{"compound": "orthorhombic aluminum phosphate", "space_group": "#62", "system": "(110) facet", "method": "ML-r2SCAN meta-GGA", "ionization potential [eV]": 8.07}